## MgF2 in P42/mnm, interstitial Cu, in the growth that favours it most
ML-r²SCAN with HSE06 band edges results
remark: further charges may be stable
formation energy with the Fermi level at midgap: 3.23 eV

## triclinic Bi<sub>2</sub>Cd<sub>3</sub>O<sub>6</sub> in P-1, H<sub>i</sub>
an ML model of the study of a defect (r²SCAN, against HSE06's band edges) results
remark: further charges may be stable
mid-gap defect formation energy in the most favourable chemical-potential limit: 0.14 eV

## PbZrO3 in Cm, Al on Zr's site, in the growth that favours it most
ML-r²SCAN with HSE06 band edges results
remark: further charges may be stable
formation energy with the Fermi level at midgap: 0.19 eV

## orthorhombic Cu<sub>2</sub>MgGeSe<sub>4</sub> in Pmn2<sub>1</sub>, V<sub>Se</sub>, growth conditions giving the lowest defect formation energy
ML-r²SCAN with HSE06 band edges results
remark: further charges may be stable
formation energy with the Fermi level at midgap: 1.76 eV

## orthorhombic KCu<sub>2</sub>NbSe<sub>4</sub> in Ama2, Cl<sub>i</sub>, growth conditions giving the lowest defect formation energy
ML-r²SCAN+rVV10 with HSE06 band edges results
remark: further charges may be stable
formation energy with the Fermi level at midgap: 1.26 eV

## orthorhombic tantalum(V) nitride (Ta<sub>3</sub>N<sub>5</sub>) in Cmcm, Be<sub>i</sub>
an ML model of the study of a defect (r²SCAN, against HSE06's band edges) results
remark: further charges may be stable
mid-gap defect formation energy in the most favourable chemical-potential limit: -0.64 eV

## monoclinic Mg<sub>3</sub>Al<sub>14</sub>O<sub>24</sub> in Cm, H<sub>i</sub>, growth conditions giving the lowest defect formation energy
ML-r²SCAN with HSE06 band edges results
remark: further charges may be stable
formation energy with the Fermi level at midgap: 0.93 eV

## tetragonal BAlN<sub>2</sub> in I-42d, Mn<sub>B</sub>, growth conditions giving the lowest defect formation energy
ML-r²SCAN with HSE06 band edges results
remark: further charges may be stable
formation energy with the Fermi level at midgap: 2.51 eV

## monoclinic ordered CuGaTe<sub>1.5</sub>S<sub>0.5</sub> in C2, Ag<sub>Ga</sub>, growth conditions giving the lowest defect formation energy
ML-r²SCAN+rVV10 with HSE06 band edges results
remark: further charges may be stable
formation energy with the Fermi level at midgap: 0.58 eV

## cubic ordered Ga<sub>0.25</sub>Al<sub>0.75</sub>P in P-43m, Ni<sub>Ga</sub>
an ML model of the study of a defect (r²SCAN, against HSE06's band edges) results
remark: further charges may be stable
mid-gap defect formation energy in the most favourable chemical-potential limit: 1.77 eV

## tetragonal Ag2MgSiTe4 in I-42m, Co atom occupying a Mg lattice site, in the growth limit that most favours this defect
ML-r²SCAN+rVV10 with HSE06 band edges results
remark: further charges may be stable
formation energy with the Fermi level at midgap: 0.84 eV

## tetragonal LiCa<sub>2</sub>C<sub>3</sub>H in P4/mbm, V<sub>H</sub>, growth conditions giving the lowest defect formation energy
ML-r²SCAN with HSE06 band edges results
remark: further charges may be stable
formation energy with the Fermi level at midgap: 0.15 eV